According to ML-r2SCAN meta-GGA, amorphous HfTiYO$_x$ (Hf:Ti:Y = 48:37:15) (remark: a learned potential made the glass) has a static dielectric constant of 22.
According to ML-r2SCAN meta-GGA, amorphous TaZrHfO$_x$ (Ta:Zr:Hf = 44:34:22) (remark: a learned potential made the glass) has a static dielectric constant of 20.
According to ML-r2SCAN meta-GGA, amorphous aluminum yttrium zirconium oxide (Y/(Al+Y+Zr) = 0.05, Zr/(Al+Y+Zr) = 0.03) (remark: a learned potential made the glass) has a static dielectric constant of 9.
According to ML-r2SCAN meta-GGA, amorphous Si34S46Te20 (remark: a learned potential made the glass) has a static dielectric constant of 6.0.
According to ML-r2SCAN meta-GGA, amorphous InSnGeAlO$_x$ (In:Sn:Ge:Al = 41:31:21:7) (remark: a learned potential made the glass) has a static dielectric constant of 14.
According to ML-r2SCAN meta-GGA, amorphous Ta60Ga21Ti12Ge7 oxide (remark: a learned potential made the glass) has a static dielectric constant of 16.
According to ML-r2SCAN meta-GGA, amorphous Ge68Al32 oxide (remark: a learned potential made the glass) has a static dielectric constant of 7.0.
According to ML-r2SCAN meta-GGA, amorphous lutetium boron oxide (Lu$_{0.53}$B$_{0.47}$O$_{1.5}$) (remark: a learned potential made the glass) has a static dielectric constant of 10.